Rough figures, taken from calculations and perturbed at random.

For Pd5B2/Si(110) (remark: this method failed its lab check), the approximate r2SCAN with HSE06 band edges φ_Bp is 0.0 eV.
The value we adopt for the approximate PBE0 E(5+/7+) - E_VBM of C on O's site next to W on Hf's site in monoclinic HfO2 (P21/c) (remark: the host may rearrange around C_O–W_Hf(+7); C_O–W_Hf(+7) may not be converged; C_O–W_Hf(+5) has rearranged away from the named sites; C_O–W_Hf can rearrange into a lower defect) is 1.76 eV.
Based on approximate r2SCAN (VASP, relaxed), the electron SBH shift for the sulfur dopant replacing germanium at site 8 of atomic plane 3 (coordinated by 2 Ge and 2 Si) at the interface between Si0.5Ge0.5 and amorphous Ti0.50(Si,Ge)0.50, wide sample 7 is estimated at about -0.22 eV.
The approximate r2SCAN (VASP, relaxed, force limit: 0.01, spin orbit: False) E_seg relative to the bulk for Sn for Si in plane 2 (site 4, with 1 Ti and 4 Si as neighbours) at a contact of amorphous Ti0.50Si0.50 on Si, sample 15 is 0.0 eV.
Approximate HSE06 binding energy of the complex (Fermi energy at mid-gap, energy cost of separating the pair) for the vacancy-vacancy pair (VF–VF) in α-calcium fluoride: -0.1 eV.
Question: For the F-Zr pair (FO–ZrLa) in hexagonal lanthana (P-3m1, No. 164), what is the binding energy of the complex (F_O⁺ + Zr_La⁻ -> (F_O–Zr_La)⁰, energy cost of separating the pair) in approximate PBE0? Answer: 0.44 eV.
Applied to the Si-vacancy pair (SiSc–VO) in C-type scandia, approximate r2SCAN gives the E(2+/3+) - E_VBM as 2.98 eV.
Our approximate r2SCAN+rVV10 with HSE06 band edges estimate of the conduction band offset of In2Se3-tet with respect to PtSTe for In2Se3-tet/PtSTe bilayer is -0.42 eV.
Property: E(2-/-) - E_VBM; system: the Be-Be pair (BeC–BeC) in cubic diamond (carbon); approximate r2SCAN value: about 2.14 eV.
If you need the highest transition state energy for dopant hopping for migration of the C_O–V_O pair in scandia (Ia-3, No. 206, bixbyite, q=0), approximate r2SCAN gives about 2.36 eV.
The approximate r2SCAN functional places the metastable E(4-/3-) - E_VBM for the Ge-H pair (Ge_Y–H_i) in cubic yttria (remark: some electrons of Ge_Y–H_i(-4) may be the host's own) at about 5.18 eV.
Approximate r2SCAN | Ga_Ge or Ga_Si at the Si0.5Ge0.5/Ge(001) heterointerface (0.78×10¹⁴ per cm²) (remark: the alloy is an ordered stand-in) | segregation energy from bulk Ge | about 0.09 eV
For the Al-Al pair (AlHf–AlHf) in m-hafnia (remark: the host may rearrange around Al_Hf–Al_Hf(+2); a lower state of Al_Hf–Al_Hf(+2) may be missing), we find the approximate HSE06 E_CBM - E(0/2+) to be 5.39 eV.
For TaB2(10-11) (P6/mmm)/Ni3N(10-11) (P6322), approximate r2SCAN+rVV10 gives the work per unit area to separate the interface into two free surfaces as 5.06 J/m^2.
